Estimates for ideal, clean interfaces

orthorhombic Ca2SnO4(101)/rhombohedral KLaO2(0001) by ML-predicted r2SCAN+rVV10 => ideal work of separation 0.45 J/m^2